Compound	Symmetry	Method	Result
GeGa5Sn	P4/mmm	ML-r2SCAN	figure of merit ρλ along the optimal transport axis 8 ×10⁻¹⁶ Ω m²
Hf5ZrCo7Sn4Pd2	Cm	ML-r2SCAN	minimum plasma frequency 1.2 eV
Bi3YTi4O14	R-3m	ML-r²SCAN + spin-orbit coupling	SOC-induced conduction-band spin splitting 0 meV
Sr4BiAsO	I4mm	ML-r2SCAN	linear pressure coefficient of Eg -28 meV/GPa